1. Al<sub>0.75</sub>In<sub>0.25</sub>As/AlP interface on InP(001): ML-HSE06 + spin-orbit coupling (remark: this method failed a lab check) hole barrier from the first layer into the second 0.3 eV
2. AlSb/MgTe<sub>0.375</sub>S<sub>0.625</sub> interface on InP(001): ML-HSE06 + spin-orbit coupling (remark: this method failed a lab check) hole barrier from the first layer into the second 1.6 eV
3. In<sub>0.375</sub>Al<sub>0.625</sub>As<sub>0.6875</sub>Sb<sub>0.3125</sub>/In<sub>0.625</sub>Al<sub>0.1875</sub>Ga<sub>0.1875</sub>As<sub>0.75</sub>Sb<sub>0.25</sub> interface on InP(001): ML-HSE06 + spin-orbit coupling (remark: this method failed a lab check) hole barrier from the first layer into the second -0.2 eV
4. Al<sub>0.1875</sub>In<sub>0.8125</sub>As/Ga<sub>0.25</sub>In<sub>0.75</sub>As interface on InP(001): ML-HSE06 + spin-orbit coupling (remark: this method failed a lab check) hole barrier from the first layer into the second -0.1 eV
5. Ge<sub>0.46875</sub>Si<sub>0.53125</sub>/Al<sub>0.75</sub>In<sub>0.25</sub>As interface on Ge(110): ML-HSE06 + spin-orbit coupling (remark: this method failed a lab check) hole barrier from the first layer into the second 0.5 eV
6. Ga<sub>0.1875</sub>Al<sub>0.8125</sub>N/Al<sub>0.875</sub>In<sub>0.125</sub>N interface on AlN(0001): ML-HSE06 + spin-orbit coupling (remark: this method failed a lab check) hole barrier from the first layer into the second -0.3 eV
7. GaAs0.875P0.125/AlAs0.8125P0.1875 on GaAs(001): ML-HSE06 + spin-orbit coupling (remark: this method failed a lab check) hole barrier from the first layer into the second 0.6 eV
8. GaSb<sub>0.375</sub>As<sub>0.625</sub>/Ga<sub>0.1875</sub>In<sub>0.8125</sub>P interface on InP(001): ML-HSE06 + spin-orbit coupling (remark: this method failed a lab check) hole barrier from the first layer into the second 0.7 eV
9. Ga<sub>0.375</sub>In<sub>0.625</sub>As/Al<sub>0.5625</sub>Ga<sub>0.4375</sub>As<sub>0.25</sub>Sb<sub>0.75</sub> interface on InP(001): ML-HSE06 + spin-orbit coupling (remark: this method failed a lab check) hole barrier from the first layer into the second -0.4 eV
10. InAs0.5P0.5/In0.6875Al0.3125P on GaSb(001): ML-HSE06 + spin-orbit coupling (remark: this method failed a lab check) hole barrier from the first layer into the second 0.1 eV
11. Hg<sub>0.1875</sub>Zn<sub>0.25</sub>Cd<sub>0.4375</sub>Mg<sub>0.125</sub>Te/Cd<sub>0.6875</sub>Mg<sub>0.3125</sub>S<sub>0.25</sub>Te<sub>0.75</sub> interface on CdTe(001): ML-HSE06 + spin-orbit coupling (remark: this method failed a lab check) hole barrier from the first layer into the second 0.3 eV
12. Al0.25Ga0.75P/In0.375Ga0.625P on GaP(001): ML-HSE06 + spin-orbit coupling (remark: this method failed a lab check) hole barrier from the first layer into the second -0.3 eV